Machine-learning estimates, not calculations

At the ML-r2SCAN+rVV10 level, tetragonal TiAl(001) covered by cubic ThN(100) shows a separation work of 2.6 J/m². According to ML-r2SCAN+rVV10, a film of Ce(111) on zircon-structured YVO$_4$(110) (remark: this method failed a lab check: a work of adhesion's change between two substrates) has an ideal work of separation (W$_{sep}$) of 1.9 J/m². According to ML-r2SCAN+rVV10, tetragonal AgInSe$_2$(110) covered by cubic C(110) has a separation work of 1.5 J/m². At the ML-r2SCAN+rVV10 level, tetragonal BaMoO$_4$(001) covered by orthorhombic Ir$_2$Si(010) (remark: this method failed a lab check: work of separation) shows a separation work of 0.8 J/m². According to ML-r2SCAN+rVV10, tetragonal ZnSnAs$_2$(110) covered by rhombohedral Ni$_3$S$_2$(01$\bar{1}$2) (remark: this method failed a lab check: work of separation) has a separation work of 1.3 J/m². At the ML-r2SCAN+rVV10 level, hexagonal YCu$_5$(10$\bar{1}$0) covered by trigonal Ta$_2$C(0001) shows a separation work of 3.7 J/m². At the ML-r2SCAN+rVV10 level, hexagonal TlInS$_2$(10$\bar{1}$2) covered by orthorhombic Sr$_2$Nb$_2$O$_7$(010) shows a separation work of 0.5 J/m². At the ML-r2SCAN+rVV10 level, hexagonal Sc$_5$Ge$_3$(10$\bar{1}$0) covered by rhombohedral Ni$_3$S$_2$(10$\bar{1}$1) shows a separation work of 2.9 J/m². At the ML-r2SCAN+rVV10 level, Fdd2 Sr3P4(010) on P4/nmm BaZrN2(001) shows a separation work of 0.7 J/m². At the ML-r2SCAN+rVV10 level, cubic Rb$_2$PbCl$_6$(111) covered by hexagonal Pd$_2$Si(0001) (remark: this method failed a lab check: work of separation) shows a separation work of 1.3 J/m². At the ML-r2SCAN+rVV10 level, trigonal GaPO$_4$(10$\bar{1}$0) covered by cubic Ir(111) (remark: this method failed a lab check: work of separation) shows a separation work of 0.8 J/m². At the ML-r2SCAN+rVV10 level, rhombohedral MgCN$_2$(01$\bar{1}$2) covered by tetragonal K$_2$HgO$_2$(110) shows a separation work of 0.5 J/m². According to ML-r2SCAN+rVV10, Fd-3m LaPt2(100) on I-42m Ag2ZnSnS4(001) (remark: this method failed a lab check: work of separation) has a separation work of 2.7 J/m². At the ML-r2SCAN+rVV10 level, F-43m TiPtSn(110) on P42/mnm GeO2(110) shows a separation work of 1.9 J/m². According to ML-r2SCAN+rVV10, Fm-3m Al(110) on Pnma Ca3AsN(100) (remark: this method failed a lab check: work of separation) has a separation work of 1.7 J/m². At the ML-r2SCAN+rVV10 level, Sc(0001) on PtCoO2(01−12) (delafossite structure) (remark: this method has passed no lab check, and failed one on pairs that react) shows an ideal work of separation (W$_{sep}$) of 4.3 J/m². At the ML-r2SCAN+rVV10 level, rhombohedral La$_4$Ti$_3$O$_{12}$(10$\bar{1}$4) covered by cubic ScPd$_3$(100) (remark: this method failed a lab check: work of separation) shows a separation work of 1.6 J/m². According to ML-r2SCAN+rVV10, β-ThCl$_4$(101) covered by bcc Ta(100) (remark: this method failed a lab check: work of separation) has a separation work of 1 J/m². According to ML-r2SCAN+rVV10, hexagonal MnTe(0001) covered by hexagonal LaSeF(0001) has a separation work of 1 J/m². At the ML-r2SCAN+rVV10 level, C15 LuIr$_2$(110) covered by cubic ScB$_{12}$(110) shows a separation work of 5.2 J/m². According to ML-r2SCAN+rVV10, Fm-3m Au(111) on Cmcm CaPtO3(110) (remark: this method failed a lab check: work of separation) has a separation work of 1.7 J/m². At the ML-r2SCAN+rVV10 level, P-6m2 WN(10-12) on Pm-3m YbHg(110) shows a separation work of 2.9 J/m². At the ML-r2SCAN+rVV10 level, tetragonal CoSn$_2$(101) covered by rhombohedral LiPb(11$\bar{2}$0) shows a separation work of 1.1 J/m². At the ML-r2SCAN+rVV10 level, C49 ZrSi$_2$(021) covered by α-Ga(111) shows a separation work of 1.7 J/m².